A fitted model's guesses for real and hypothetical materials

- Ag₂₃CuS₈Br₈ in #8, (133̄)-oriented surface, from the bulk band edges: ML-HSE06 hybrid DFT ionisation energy 6.26 eV
- Sm₃InS₆ in #36, (110)-oriented surface, from the bulk band edges: ML-HSE06 hybrid DFT (remark: 4f levels left out) ionisation energy 6.34 eV
- Na₄Li₆CdSb₃As in #2, (010)-oriented surface, from the bulk band edges: ML-r2SCAN meta-GGA ionisation energy 2.90 eV
- Sc4O4(OH)2S in R-3m, (10-14) surface, from the bulk band edges: ML-r2SCAN meta-GGA ionisation energy 4.91 eV
- Gd₂Zr₄O₁₁ in #15, (101̄)-oriented surface, from the bulk band edges: ML-r2SCAN meta-GGA ionisation energy 6.70 eV
- Ba₉Mg₃V₁₀N₆O₃₉ in #155, (0001)-oriented surface, from the bulk band edges: ML-r2SCAN meta-GGA ionisation energy 4.98 eV
- strontium orthosilicate in #62, (101)-oriented surface, from the bulk band edges: ML-HSE06 hybrid DFT ionisation energy 5.22 eV
- hafnium titanate in #13, (010)-oriented surface, from the bulk band edges: ML-r2SCAN meta-GGA ionisation energy 8.14 eV
- Ba₃MgGe₂ in #72, (010)-oriented surface, from the bulk band edges: ML-r2SCAN meta-GGA ionisation energy 1.88 eV
- yttrium mononitride in #225, (100)-oriented surface, from the bulk band edges: ML-r2SCAN meta-GGA ionisation energy 3.45 eV
- Cs₃VCl₆ in #14, (100)-oriented surface, from the bulk band edges: ML-HSE06 hybrid DFT ionisation energy 6.11 eV
- MgMnSnF6 in P312, (0001) surface, from the bulk band edges: ML-HSE06 hybrid DFT ionisation energy 6.30 eV